## Cmcm HfSi2(010) on C2/m MgMoO4(110)
ML-r2SCAN+rVV10 with HSE06 band edges results
remark: this method failed a lab check
electron Schottky barrier: 0.8 eV

## UMn₆Ge₆ (space group Immm, no. 71), neutral vacancy on the manganese sublattice, Mn-rich
ML-r²SCAN results
defect formation enthalpy ΔHf: 1.2 eV

## Cd2GaCuAs4S10 (space group Imma)
ML-r²SCAN results
bulk elastic modulus: 51 GPa

## a-In₀.₄₅Zn₀.₃₃Sn₀.₂₂O₁.₄₅
ML-r²SCAN results
remark: a learned potential made the glass
static dielectric constant: 15

## Mg₆Ta₂WTc₇C₈ (space group Pmm2, no. 25), (010) surface plane
ML-r²SCAN results
surface formation energy: 1.2 J/m2

## Hf2Zn3GaCN4 (space group P4/mmm)
ML-r²SCAN results
unscreened plasma frequency: 4.0 eV

## amorphous Si0.6Sn0.4O2 on In2AsP
ML-r2SCAN with hybrid band edges results
remark: a learned potential made the glass; this method failed a lab check
ΔEc (insulator relative to the semiconductor): 1.8 eV

## amorphous Si54Mo39Ca7 oxide
ML-r2SCAN+rVV10 results
remark: a learned potential made the glass
energy of formation ΔEf: -2.7 eV atom⁻¹

## P₃SCl₇ (space group P3m1, no. 156)
ML-r2SCAN+rVV10 results
effective mass of electrons: 1.2 m₀

## CrSn3Se6 (space group R3), (0001) surface
ML-RPBE results
E_ads of OH (RPBE): 0.8 eV

## AgCuHgPS₄ (space group I-4, no. 82), at 300 K
ML-r²SCAN results
lattice thermal conductivity without isotope scattering: 0.5 W/m·K

## Sr4InTaO8 (space group P-1)
ML-r²SCAN results
effective mass of holes: 5 m₀

## PaOBr₃(10-1) [C2/m]/SrZrO₃(001) [Pnma] interface, fit 4
ML-r2SCAN+rVV10 results
remark: this method failed a lab check
W_sep: 0.6 J/m2

## Ag₃InGa₂Te₆ (space group I-4, no. 82)
ML-r2SCAN+rVV10 results
κL (avg., isotopically pure, 300 K, r2SCAN-BTE): 1.2 W/m·K

## a-Ge₀.₁₃Te₀.₅Se₀.₃₇
ML-r2SCAN+rVV10 results
remark: a learned potential made the glass
energy of formation ΔEf: 0.0 eV atom⁻¹

## a-La₀.₄₁Si₀.₃₄Sc₀.₂₅O₁.₆₇
ML-HSE06 results
remark: a learned potential made the glass
predicted Eg including tail states: 5.6 eV